Surrogate-model predictions

Task: estimate the ML-predicted r2SCAN+rVV10 result for Pnma PtGe(001) on P63/mmc Hf(10-11).
Answer: work of separation 3.97 J/m²

Q: What does ML-predicted r2SCAN+rVV10 give for FeB-type ZrGe (110)/orthorhombic Ti$_{6}$Ge$_{5}$ (010)?
A: The work of separation is 3.34 J/m².

Q: What does ML-predicted r2SCAN+rVV10 give for the interface between Y (0001) and BeO (10−10) (remark: this method failed a lab check: a work of adhesion's change between two substrates)?
A: The work of separation is 0.92 J/m².

Q: What does ML-predicted r2SCAN+rVV10 give for cubic LaNi$_{2}$ (111)/orthorhombic YGe (010)?
A: The work of separation is 2.01 J/m².

Task: estimate the ML-predicted r2SCAN+rVV10 result for cubic TiIr$_{3}$ (110)/B$_{27}$-TiB (001).
Answer: work of separation 5.44 J/m²

Q: What does ML-predicted r2SCAN+rVV10 give for cubic LaPd$_{3}$ (111)/orthorhombic ScAlN$_{2}$ (100) [wurtzite (11-20)] (remark: this method failed a lab check: work of separation)?
A: The work of separation is 1.78 J/m².

Q: What does ML-predicted r2SCAN+rVV10 give for cubic LaTe (100)/orthorhombic Nb$_{2}$C (100)?
A: The work of separation is 1.93 J/m².

Q: What does ML-predicted r2SCAN+rVV10 give for tetragonal CoPt (100)/orthorhombic SrZnO$_{2}$ (001) (remark: this method failed a lab check: work of separation)?
A: The work of separation is 1.64 J/m².

Q: What does ML-predicted r2SCAN+rVV10 give for P63/mmc BN(0001) on P-421m AgYTe2(100)?
A: The work of separation is 0.2 J/m².

Task: estimate the ML-predicted r2SCAN+rVV10 result for Ia-3 In2O3(100) on Fm-3m CaO(100).
Answer: work of separation 1.11 J/m²

Q: What does ML-predicted r2SCAN+rVV10 give for monoclinic ZrS$_{3}$ (001)/orthorhombic BeSiN$_{2}$ (010)?
A: The work of separation is 0.31 J/m².

Task: estimate the ML-predicted r2SCAN+rVV10 result for tetragonal GeO$_{2}$ (100)/orthorhombic K$_{2}$S$_{3}$ (110).
Answer: work of separation 0.38 J/m²